These calculated values have been blurred a little, so none is exact

[approximate HSE06] 2H-MoS2 in P63/mmc, F–vacancy complex (FS–VMo): E_bind for F_{S}^{0} + Va_{Mo}^{-} → (F_{S}–Va_{Mo})^{-} (positive = bound) = 2.8 eV
[approximate HSE06] GaAs, Ga–O complex (GaAs–OAs): E_bind for neutral defects (positive = bound) = 1.32 eV
[approximate HSE06] 4H-SiC in P63mc, P–P complex (PC–PC): E_bind for Fermi level at the conduction band minimum (positive = bound) = -0.45 eV
[approximate HSE06] Ge, As–vacancy pair (E center) (AsGe–VGe): E_bind for As_{Ge}^{+} + Va_{Ge}^{2-} → (As_{Ge}–Va_{Ge})^{-} (positive = bound) = 0.77 eV
[approximate HSE06] β-Ga2O3 in C2/m, S–Ti complex (SO–TiGa) (remark: S_O–Ti_Ga(+5) may not be converged; S_O(+4) may not be converged; the host may rearrange around S_O(+4)): E_bind for S_{O}^{4+} + Ti_{Ga}^{+} → (S_{O}–Ti_{Ga})^{5+} (positive = bound) = -1.24 eV
[approximate HSE06] GaN, C–Fe complex (CN–FeGa): E_bind for C_{N}^{0} + Fe_{Ga}^{0} → (C_{N}–Fe_{Ga})^{0} (positive = bound) = 1.06 eV
[approximate HSE06] beta-Si3N4 in P63/m, Mg on Si's site next to P on Si's site: E_bind for Mg_{Si}^{0} + P_{Si}^{+} → (Mg_{Si}–P_{Si})^{+} (positive = bound) = 0.47 eV
[approximate HSE06] quartz (SiO2) in P3221, Hf–Sn complex (HfSi–SnSi): E_bind for Fermi level in the middle of the gap (positive = bound) = 0.07 eV
[approximate HSE06] alpha-Al2O3 in R-3c, C on Al's site next to Cl on O's site (remark: a lower state of C_Al–Cl_O(+3) may be missing; C_Al–Cl_O can rearrange into a lower defect): E_bind for C_{Al}^{2+} + Cl_{O}^{+} → (C_{Al}–Cl_{O})^{3+} (positive = bound) = 0.99 eV
[approximate HSE06] zinc-blende BN, Be–C complex (BeB–CN): E_bind for Fermi level in the middle of the gap (positive = bound) = -1.35 eV
[approximate HSE06] AlN, Ca–H complex (Ca_{Al}–H_{i}): E_bind for neutral defects (positive = bound) = 4.87 eV
[approximate HSE06] monoclinic ZrHfO4 in Pc, F–Y complex (FO–YZr), ordered alloy: E_bind for F_{O}^{+} + Y_{Zr}^{-} → (F_{O}–Y_{Zr})^{0} (positive = bound) = 0.93 eV
[approximate HSE06] 2H-WSe2 in P63/mmc, interstitial H next to interstitial H: E_bind for H_{i}^{0} + H_{i}^{0} → (H_{i}–H_{i})^{0} (positive = bound) = 1.98 eV
[approximate HSE06] diamond cubic Si in Fd-3m, N on Si's site next to interstitial N: E_bind for Fermi level at the conduction band minimum (positive = bound) = 1.86 eV
[approximate HSE06] diamond (C), Mg–C complex (Mg_{C}–C_{i}) (remark: Mg_C–C_i(0) has rearranged away from the named sites): E_bind for neutral defects (positive = bound) = 4.73 eV
[approximate HSE06] monoclinic ZrO2, La–Y complex (LaZr–YZr) (remark: the host may rearrange around La_Zr–Y_Zr(+2); the host may rearrange around La_Zr(+1); the host may rearrange around Y_Zr(+1)): E_bind for La_{Zr}^{+} + Y_{Zr}^{+} → (La_{Zr}–Y_{Zr})^{2+} (positive = bound) = 0.99 eV